Machine-learning estimates for possibly hypothetical materials (not simulated directly)

[ML-r2SCAN] Ca3Mg2Ni2Ge5 in Fmm2: elastic stiffness C11 = 124 GPa
[ML-r2SCAN] Cr1 O3 Rb2 in P-1, triclinic: largest phonon band gap = 209 1/cm